Output of a DFT surrogate:

ML-HSE run on (101) Be1 H2 Se4 Si1 surface in I-42m, from the bulk band edges finished: E_vac − E_VBM = 6.3 eV
ML-HSE run on (0001) In2 Mg2 Se5 surface in P-3m1, from the bulk band edges finished: E_vac − E_VBM = 5.6 eV
ML-HSE run on (001) Mo1 O5 Si1 V1 surface in C2/c, from the bulk band edges finished: E_vac − E_VBM = 5.3 eV
ML-HSE run on (11-20) Ca3 Li1 O6 Sb1 surface in R-3c, from the bulk band edges finished: E_vac − E_VBM = 5.4 eV
ML-r2SCAN+rVV10 run on (100) Br4 Cd1 Rb2 surface in P21/m, from the bulk band edges finished: E_vac − E_VBM = 6.2 eV
ML-r2SCAN+rVV10 run on (1-10) Cs1 S2 Se1 Sn1 surface in P-1, from the bulk band edges finished: E_vac − E_VBM = 5.0 eV
ML-HSE run on Sr2Li2ZrSe5 in C2/m, (010) surface, from the bulk band edges finished: E_vac − E_VBM = 5.2 eV
ML-r2SCAN+rVV10 run on Cd5P2I4 in P31m, (10-10) surface, from the bulk band edges finished: E_vac − E_VBM = 5.9 eV